# Neural-network predictions for materials that may not exist

[ML-r2SCAN+rVV10] TlRbPdCl4 (No. 107): estimated smallest direct gap = 1.48 eV
[ML-DFT-r2SCAN] BaAu3Al5 (No. 63): hyperbolic bandwidth = 0.000 eV
[ML-DFT-r2SCAN] Ni3PSe2S2 (Pmn21): single-crystal elastic constant C66 = 39.6 GPa
[ML-DFT-r2SCAN] Te6SeO12 (No. 148), at 300 kelvin: κ-weighted median phonon speed = 1.88 km s⁻¹